crystal; functional; remark; electron barrier from the first layer into the second [eV]
In0.0625Al0.125Ga0.8125N/Ga0.625Al0.375N heterojunction (substrate: GaN(0001)); ML-HSE06+SOC; this method failed a lab check; 0.47
Ge0.34375Si0.65625/Si0.6875Ge0.1875Sn0.125 heterojunction (substrate: Si0.03125Ge0.96875(110)); ML-HSE06+SOC; this method failed a lab check; 0.01
In0.4375Ga0.5625As0.625P0.375/Mg0.625Cd0.375S heterojunction (substrate: GaAs(001)); ML-HSE06+SOC; this method failed a lab check; 0.22
GaP0.125As0.875/GaP0.4375As0.5625 heterojunction (substrate: Si0.03Ge0.97(001)); ML-HSE06+SOC; this method failed a lab check; 0.15
Al0.4375Ga0.5625As0.5P0.5/Ga0.875In0.125As heterojunction (substrate: GaAs0.4375P0.5625(001)); ML-HSE06+SOC; this method failed a lab check; -0.18
ZnO/Mg0.1875Cd0.25Zn0.5625O heterojunction (substrate: GaN(10−10)); ML-HSE06+SOC; this method failed a lab check; -0.30
In0.25Ga0.75Sb/In0.1875Al0.8125As on GaSb(001); ML-HSE06+SOC; this method failed a lab check; 0.06
In0.75Ga0.25As0.9375Sb0.0625/In0.4375Al0.375Ga0.1875As0.75Sb0.25 heterojunction (substrate: AlAs0.25Sb0.75(001)); ML-HSE06+SOC; this method failed a lab check; 0.56